Predictions of a model fitted to DFT for possibly hypothetical materials (not calculations):

Crystal & Symmetry & System & Functional & Remark & Result \\
\hline
Re(10$\bar{1}$0)/1L GaSe & - & - & ML-r²SCAN+rVV10 with HSE06 band edges & this method failed a lab check & electron barrier height 1.12 eV \\
C$_{7}$H$_{6}$CoN$_{4}$ & C2/c, #15 & - & ML-r2SCAN meta-GGA & - & CBM effective mass 15.6 mₑ \\
GaTe (gallium telluride) & C2/m, #12 & (20$\bar{1}$) slab, from the bulk band edges & ML-r2SCAN meta-GGA & - & valence band maximum below the vacuum level 4.90 eV \\
amorphous 87Al$_{2}$O$_{3}$-13Ta$_{2}$O$_{5}$ (mol%) & - & - & ML-r²SCAN+rVV10 & a learned potential made the glass & energy of formation from the elements -3.19 eV/atom \\
CaSnO$_{3}$/NaSbO$_{3}$, strained to LaGaO$_{3}$ (001) & - & - & an ML model of a dielectric-dependent hybrid with spin–orbit coupling & this method failed a lab check & valence band step from NaSbO$_{3}$ to CaSnO$_{3}$ 0.13 eV \\
CuAu(101)/SrF$_{2}$(111) (fluorite structure) & - & - & ML-r²SCAN+rVV10 with HSE06 band edges & - & electron barrier height 3.95 eV \\
KGaH4 & Pnma & - & ML-r2SCAN meta-GGA & - & ε$_{s}$ 7.1 \\
Ru(0001)/1L SnS$_{2}$ & - & - & ML-r²SCAN+rVV10 with HSE06 band edges & this method failed a lab check & electron barrier height 0.81 eV \\
amorphous 56La$_{2}$O$_{3}$-30.4SiO$_{2}$-9.6TiO$_{2}$-4Al$_{2}$O$_{3}$ (mol%) & - & - & an ML model of a learned potential & - & dens. 5.38 g cm⁻³ \\
CdS(110) (F$\bar{4}$3m) deposited on MoS$_{2}$(0001) (P6$_{3}$/mmc) & - & - & ML-r²SCAN+rVV10 with HSE06 band edges & - & valence band step from MoS$_{2}$ to CdS -0.79 eV \\
AsS$_{5}$Sc$_{6}$(10$\bar{1}$) surface & C2/m, #12 & - & ML-r2SCAN meta-GGA & - & surface formation energy 0.64 J/m^2 \\
CoIr$_{4}$Ni$_{2}$OsPt$_{2}$ & P4/mmm, #123 & - & ML-r2SCAN meta-GGA & - & predicted bandgap energy 0.00 eV \\
As$_{11}$Ge$_{4}$HgRb$_{3}$Zn$_{3}$(010) surface & Cm, #8 & - & ML-r2SCAN meta-GGA & - & surface formation energy 0.50 J/m^2 \\
MoTi$_{5}$(100) surface & Cmmm, #65 & - & ML-r2SCAN meta-GGA & - & surface formation energy 2.06 J/m^2 \\
crystalline W3Mo on amorphous ZrO2 & - & - & ML-r2SCAN meta-GGA & a learned potential made the glass; this method failed a lab check & EWF 3.99 eV \\
amorphous 66Ta$_{2}$O$_{5}$-34In$_{2}$O$_{3}$ (mol%) & - & - & ML-r²SCAN+rVV10 & a learned potential made the glass & dens. 7.57 g cm⁻³ \\
Sr$_{2}$SnO$_{4}$ (strontium orthostannate) & I4/mmm, #139 & $\mathrm{N_{O}}$ & ML-HSE06 hybrid DFT & further charges may be stable & charge-state transition level (0/+) referenced to the VBM 1.47 eV \\
MgGeN$_{2}$(010) (Pna2$_{1}$) deposited on AgInTe$_{2}$(110) (I$\bar{4}$2d) & - & - & ML-r²SCAN+rVV10 with HSE06 band edges & - & valence band step from AgInTe$_{2}$ to MgGeN$_{2}$ -1.65 eV \\
La$_{0.7}$Ga$_{0.3}$O$_{1.5}$/4H-SiC stack & - & - & ML-r²SCAN with hybrid band edges & a learned potential made the glass; this method failed a lab check & conduction band offset (La$_{0.7}$Ga$_{0.3}$O$_{1.5}$ relative to 4H-SiC) 0.18 eV \\
ZrO$_{2}$ (zirconia) & Pca2$_{1}$, #29 & $\mathrm{Nb_{Zr}}$ & an ML model of the study of a defect (r²SCAN, against HSE06's band edges) & further charges may be stable & defect formation energy (DFE) with E$_{F}$ at the center of the band gap, under defect-favoring growth conditions 0.10 eV \\
Re(0001)/1L PtSe$_{2}$ & - & - & ML-r²SCAN+rVV10 & - & unrelaxed interfacial cleavage energy 1.74 J/m^2 \\
CaF$_{8}$V$_{2}$ & C2/m, #12 & - & ML-r²SCAN+U and HSE06 & - & ε$_{s}$ 6.51 \\
(NH4)2NaGaF6 & R3m & - & ML-r2SCAN meta-GGA & - & high-frequency relative permittivity 2.04 \\
Ti$_{3}$Ga contact to Si(001) & - & - & ML-r2SCAN meta-GGA & - & interface energy E$_{int}$ 0.11 J/m^2 \\